| Crystal | Space group | Theory | Remark | Result |
|---|---|---|---|---|
| Ti3CuSe6 (0001) surface | R-3 | ML-r²SCAN | - | surface energy 0.25 J/m² |
| amorphous Al40As38Ta22 oxide | - | ML-HSE06 | a learned potential made the glass | predicted gap with tail states 4.84 eV |
| GaSb (001) surface | P4_2/mnm | ML-r2SCAN+rVV10 | - | surface energy 0.53 J/m² |
| a-IGTO (In:Sn:Ga = 71:17:12) | - | ML-r2SCAN+rVV10 | a learned potential made the glass | density 6.69 g/cm³ |
| Li2Cs4SiAs2Se2 | P2/c | ML-HSE06 | - | predicted band gap 2.08 eV |
| bismuth(0001)/titanium monoboride (101) | - | ML-r2SCAN+rVV10 | this method failed a lab check | work of separation 1.42 J/m² |
| ZnxCd1−xTe (x = 0.9375)/HgxZn1−xTe (x = 0.25) heterostructure on GaSb(110) | - | ML-HSE06 + spin-orbit coupling | this method failed a lab check | electron barrier from the first layer into the second -0.39 eV |
| Mn2TiO4 | Imma | ML-r2SCAN+U, with HSE06's ε∞ | - | static dielectric constant 43.0 |